formula & symmetry & case & method & remark & result \\
\hline
BeCN$_2$ & I-4m2 & nitrogen interstitial (N$_\text{i}$) & ML-DFT-HSE06 & further charges may be stable & (0/+) CTL above the VBM 1.2 eV \\
Ag$_{0.5}$K$_{0.5}$TaO$_3$–NaNb$_{0.5}$Ta$_{0.5}$O$_3$ heterointerface on a (001) AgTaO$_3$ substrate & - & - & an ML model of a dielectric-dependent hybrid + SOC & this method failed a lab check & conduction-band offset (NaTa$_{0.5}$Nb$_{0.5}$O$_3$ minus K$_{0.5}$Ag$_{0.5}$TaO$_3$) -0.1 eV \\
NaLa4AgO2 & Cmcm & - & ML-DFT-r2SCAN & - & E$_f$ -1.5 eV/atom \\
Ce3Bi2S & Immm & - & ML-DFT (LDA) & - & E$_f$ -1.3 eV/atom \\
Mg$_3$Nb gate on a-HfSiO$_4$ & - & - & ML-DFT-r2SCAN & a learned potential made the glass; this method failed a lab check & Φ$_m$,eff 3.7 eV \\
1:2 ordered perovskite Nb$_2$MgBa$_3$O$_9$ & - & lanthanum replacing barium (La$_\text{Ba}$), in the growth that favours it most & ML-r²SCAN with HSE06 band edges & further charges may be stable & E$_{form}$ (E$_F$ at midgap) -1.5 eV \\
V$_2$Al$_4$O$_9$ & P-3c1 & - & ML-r²SCAN+U, with HSE06's ε∞ & - & static relative permittivity 14 \\
AlMgLiP$_2$ & I-4 & - & ML-DD-RSH-CAM & - & predicted band gap E$_g$ 2.5 eV \\
La$_2$Sc$_2$Si$_2$Rh & I4/mmm & - & ML-DFT-PBEsol & - & bulk modulus 74 GPa \\
Mo$_5$Ti$_4$Hf$_4$N$_{13}$ & P1 & - & ML-DFT-r2SCAN & - & rigidity modulus 160 GPa \\
Lu3Ga on amorphous ZrO2 with 7 O/nm² between them & - & - & ML-DFT-r2SCAN & a learned potential made the glass & W$_{sep}$ (unrelaxed) 4.4 J/m^2 \\
Ca & Im-3m & dilute-limit Al incorporation & ML-DFT-r2SCAN & - & dissolution energy from the elemental solute 0.0 eV \\
a-Ta$_2$O$_5$-Al$_2$O$_3$ (molar ratio 88:12) & - & - & ML-r²SCAN+rVV10 & a learned potential made the glass & elastic modulus (E) 92 GPa \\
PbIr$_3$Bi$_{12}$Gd$_{12}$ & P2$_1$/m & - & ML-r²SCAN+rVV10 & - & rigidity modulus 33 GPa \\
Na3Ac2Ti3VO13 & P21 & - & ML-DFT-r2SCAN & - & hole mass 4 m₀ \\
Ba2Pd6SnAs & R-3m & - & ML-DFT-r2SCAN & - & predicted band gap E$_g$ 0.0 eV \\